Estimated by a model fitted to DFT

Calculations on a complex of interstitial Be and a substitutional Nb impurity at the Si site in beta-silicon nitride with ML-predicted HSE06 hybrid DFT yield an association energy ((Nb_Si-Be_i)⁺ from Nb_Si⁺ + Be_i⁰, positive means attraction) of 1.84 eV.
Calculations on Sb_i migration in θ-aluminum oxide (C2/m) (q = +1) with ML-r2SCAN meta-GGA yield a migration barrier of 0.49 eV.